compound & symmetry & theory & result \\
\hline
In2IrMg & P4/mmm, No. 123 & ML-r2SCAN & plasma frequency 6.1 eV \\
Ta3VN4 & Cmmm & ML-r2SCAN & plasma energy in r2SCAN 4.8 eV \\
Pd3Sn & Imma, No. 74 & ML-r2SCAN & plasma frequency 3.1 eV \\
Eu2In7LaPtZn2 & P-42m, No. 111 & ML-r2SCAN & plasma frequency 2.9 eV \\
IrMgRuV & F-43m, No. 216 & ML-r2SCAN & plasma frequency 1.5 eV \\
Ag6IrRh2W4Zn3 & P4/mmm, No. 123 & ML-r2SCAN & plasma frequency 4.8 eV \\
In2Se6Ti3 & P-1, No. 2 & ML-r2SCAN & plasma frequency 1.2 eV \\
B8Cr3Zr9 & P2/m, No. 10 & ML-r2SCAN & plasma frequency 2.1 eV \\
AgIr2MgY4 & P-3m1, No. 164 & ML-r2SCAN & plasma frequency 3.6 eV \\
BPd3Yb & Pm-3m, No. 221 & ML-r2SCAN & plasma frequency 3.1 eV \\
FeGaGe & F-43m, No. 216 & ML-r2SCAN & plasma frequency 4.9 eV \\
Ga8HfV & P4/nmm, No. 129 & ML-r2SCAN & plasma frequency 4.0 eV \\